Machine-learning estimates for real and hypothetical materials (not calculations).

When amorphous As21Se10Te69 is calculated with an ML model of a learned potential, the density ρ is 5.49 g/cm³. When melt-quenched amorphous silicon titanium oxide (Ti/(Si+Ti) = 0.18) is calculated with an ML model of a learned potential, the density ρ is 2.32 g/cm³. We ran an ML model of a learned potential on melt-quenched amorphous Al₀.₇Y₀.₁₇Si₀.₁₃Ox and found that its density ρ is 3.29 g/cm³. We ran an ML model of a learned potential on amorphous Sc79Ti15Si6 oxide and found that its density ρ is 3.83 g/cm³. We ran an ML model of a learned potential on melt-quenched amorphous Si–As–S (22 at.% Si, 32 at.% As and 46 at.% S) and found that its density ρ is 2.48 g/cm³. When melt-quenched amorphous silicon aluminum strontium oxynitride (Si₀.₆₇Al₀.₂₄Sr₀.₀₉O₁.₃₀₂N₀.₃₂₅) is calculated with an ML model of a learned potential, the density ρ is 2.75 g/cm³. When melt-quenched amorphous silicon yttrium tantalum oxynitride (Si₀.₄Y₀.₃₈Ta₀.₂₂O₁.₁₀₄N₀.₅₄₄) is calculated with an ML model of a learned potential, the density ρ is 5.18 g/cm³. We ran an ML model of a learned potential on amorphous Si77Sc23 oxide and found that its density ρ is 2.44 g/cm³.